Properties predicted by machine learning for known or invented materials (not first-principles results).

hexagonal Al2Au3Ga intermetallic (P6/mmm, #191) by ML-r²SCAN -> absorption of a small sphere in water (400 to 700 nm) 13 μm²/μm³
triclinic tin bismuth fluoride Sn2BiF (P-1, #2) by ML-r2SCAN+rVV10 -> absorption of a small sphere in water (400 to 700 nm) 11 μm²/μm³
La2Mg8Zn8P3Au (R-3m) by ML-r²SCAN -> absorption of a small sphere in water (400 to 700 nm) 14 μm²/μm³
tetragonal Ca5SBr4 (I4/m, #87) by ML-r²SCAN -> absorption of a small sphere in water (400 to 700 nm) 25 μm²/μm³